These calculated values have been blurred a little, so none is exact

4H-SiC, Ge_Si-Mg_Si complex / approximate HSE06 / neutral complex dissociation energy: -0.15 eV
polar orthorhombic HfO2, Sr on the Hf sublattice paired with the C-on-O substitution at nearest-neighbour distance / approximate HSE06 / binding energy (positive if they attract) (C_O(0) + Sr_Hf(-2) → C_O–Sr_Hf(-2)): 0.23 eV
beta-Ga2O3 (C2/m), In on Ga's site next to interstitial O / approximate HSE06 (remark: the host may rearrange around In_Ga–O_i(+2)) / transition level above valence band (+2/+1): 0.78 eV